Estimates from a network trained on simulations for possibly hypothetical materials (not first-principles results).

compound, functional, remark, ΔVth [V]
a-SiO2/a-HfO2 (oxide layer: 75% Ir + 25% Ti), ML-r2SCAN, a learned potential made the glass; this method failed a lab check; the HfO2 is largely crystalline, -0.341